A fitted model's guesses for materials that may not exist (not first-principles results):

non-crystalline Al12.8Y12.8Si12O62.4; ML-r2SCAN (remark: a learned potential made the glass); predicted band gap including tail states 4.5 eV
non-crystalline La24.8Ta6.2Si5.5O63.6; ML-r2SCAN (remark: a learned potential made the glass); predicted band gap including tail states 4.1 eV